Machine-learning estimates, not calculations

According to ML-estimated r²SCAN+rVV10, F-43m GaSb(110) on I-42d AgAlTe2(101) has an interfacial work of separation of 0.57 J m-2.

According to ML-estimated r²SCAN+rVV10, the orthorhombic CuSe2(010)/cubic Si(111) interface (remark: this method failed a lab check: work of separation) has an interfacial work of separation of 1.76 J m-2.

At the ML-estimated r²SCAN+rVV10 level, the cubic SrTiO3(100)/rhombohedral NiCl2(0001) interface shows an interfacial work of separation of 0.43 J m-2.

According to ML-estimated r²SCAN+rVV10, the tetragonal NbTe4(100)/cubic Co2MnSi(110) interface has an interfacial work of separation of 1.38 J m-2.

At the ML-estimated r²SCAN+rVV10 level, Pmn21 Cu2MgSiSe4(010) on P-3m1 CaCd2P2(10-11) shows an interfacial work of separation of 0.58 J m-2.

According to ML-estimated r²SCAN+rVV10, the tetragonal Ni3P(110)/cubic Pt(100) interface has an interfacial work of separation of 3.5 J m-2.

At the ML-estimated r²SCAN+rVV10 level, P6/mmm LaGa2(0001) on P63mc CdSe(0001)B (remark: this method failed a lab check: work of separation) shows an interfacial work of separation of 2.2 J m-2.

According to ML-estimated r²SCAN+rVV10, the tetragonal IrO2(100)/orthorhombic Pd3Te2(010) interface has an interfacial work of separation of 1.47 J m-2.

At the ML-estimated r²SCAN+rVV10 level, the orthorhombic Si2N2O(110)/rhombohedral NaNO3(10-14) interface shows an interfacial work of separation of 1.11 J m-2.

According to ML-estimated r²SCAN+rVV10, Fm-3m ThN(100) on I4/mmm In(001) has an interfacial work of separation of 1.49 J m-2.

According to ML-estimated r²SCAN+rVV10, Cu3Au(111) deposited on Pd-terminated delafossite-structured PdCoO2(0001) (remark: this method has passed no lab check, and failed one on pairs that react) has an interfacial work of separation of 3.87 J m-2.

According to ML-estimated r²SCAN+rVV10, the cubic HfPdSn(100)/cubic NaI(100) interface has an interfacial work of separation of 0.96 J m-2.

At the ML-estimated r²SCAN+rVV10 level, CuAu(101) deposited on rutile-structured ZnF2(100) (remark: this method has passed no lab check, and failed one on pairs that react) shows an interfacial work of separation of 0.43 J m-2.

At the ML-estimated r²SCAN+rVV10 level, the rhombohedral NaHoS2(10-14)/trigonal Pr2O2S(01-11) interface shows an interfacial work of separation of 1.11 J m-2.

At the ML-estimated r²SCAN+rVV10 level, the cubic Na2Se(111)/orthorhombic RuAl2(101) interface shows an interfacial work of separation of 0.54 J m-2.

At the ML-estimated r²SCAN+rVV10 level, the monoclinic Nb2Se3(10-1)/cubic ScNi2(100) interface shows an interfacial work of separation of 1.88 J m-2.